# Properties predicted by machine learning for possibly hypothetical materials

formula & symmetry & functional & ν of the strongest IR band [cm⁻¹] \\
\hline
monoclinic ZnPd2W3O12 & P2/m, monoclinic & ML-r2SCAN & 643 \\